Surrogate-model predictions

| Compound | Space group | Case | Theory | Result |
|---|---|---|---|---|
| ZB InP | - | B on In's site next to La on In's site | ML-HSE06 | Fermi-level-dependent binding energy at the conduction band's bottom 0.25 eV |
| beta-Si3N4 | P63/m | C_N-Sb_Si complex | ML-estimated HSE06 | binding energy of the neutral pair 3.59 eV |
| zinc-blende GaAs | F-43m | complex of interstitial H and interstitial Li at nearest-neighbour separation | estimated HSE06 | reaction energy gain for H_i(-1) + Li_i(+1) → H_i–Li_i(0) 0.8 eV |
| bixbyite In2O3 | Ia-3 | single Mo atom replacing In adjacent to S on the O sublattice | ML-estimated HSE06 | reaction energy gain for Mo_In(+2) + S_O(0) → Mo_In–S_O(+2) 0.07 eV |